Surrogate-model predictions for possibly hypothetical materials (not first-principles results)

When Mn-doped Ta at 450 K is calculated with ML-r²SCAN, the grain-boundary segregation free energy ΔG<sub>seg</sub> is -0.7 eV.

When a neutral Hf monovacancy in orthorhombic intermetallic Hf<sub>5</sub>Ga<sub>6</sub> (Cmmm) (μ_Hf at the Hf-rich limit) is calculated with ML-r²SCAN, the ΔE<sub>f</sub> is 2.6 eV.